At the ML-DFT-HSE06 level, LiSiBiO₄ [I4̄] (remark: without LO-TO splitting) shows a highest Γ-point phonon frequency of 937 cm⁻¹.
According to ML-r²SCAN+U, Ir₃Fe₂Cr₃Al₄O₁₈ [P1̄] (remark: without LO-TO splitting) has a highest Γ-point phonon frequency of 762 cm⁻¹.
At the ML-DFT-r2SCAN level, cubic antiperovskite Ca₃AsN (remark: without LO-TO splitting) shows a highest Γ-point phonon frequency of 359 cm⁻¹.
At the ML-r²SCAN+U level, nickel(II) phosphate (Ni₃(PO₄)₂) [P2₁/c] (remark: without LO-TO splitting) shows a highest Γ-point phonon frequency of 1134 cm⁻¹.
At the ML-r²SCAN+rVV10 level, C₁₆H₁₃Cl [P1̄] (remark: without LO-TO splitting) shows a highest Γ-point phonon frequency of 3170 cm⁻¹.
According to ML-DFT-r2SCAN, Ir₂NiLa₆ [P1̄] (remark: without LO-TO splitting) has a highest Γ-point phonon frequency of 139 cm⁻¹.
According to ML-r²SCAN+rVV10, In₂BaP₂ [P2₁/m] (remark: without LO-TO splitting) has a highest Γ-point phonon frequency of 294 cm⁻¹.
According to ML-r²SCAN+U, Ce₂SiO₄Te [Pbcm] (remark: without LO-TO splitting) has a highest Γ-point phonon frequency of 935 cm⁻¹.
According to ML-DFT-r2SCAN, Ba(OH)2 [P-42m] (remark: without LO-TO splitting) has a highest Γ-point phonon frequency of 3688 cm⁻¹.
At the ML-r²SCAN+U level, Cr₃As₄O₁₄ [P1̄] (remark: without LO-TO splitting) shows a highest Γ-point phonon frequency of 972 cm⁻¹.
According to ML-DFT-r2SCAN, IrPrF₆ [R3̄] (remark: without LO-TO splitting) has a highest Γ-point phonon frequency of 609 cm⁻¹.
At the ML-DFT-r2SCAN level, La₃H₃Se₂SO₁₂ [P2₁2₁2₁] (remark: without LO-TO splitting) shows a highest Γ-point phonon frequency of 3297 cm⁻¹.